Rh3PtAlMg3Dy8 (R3m, No. 160) | ML-r2SCAN | lowest plasmon frequency: 12 eV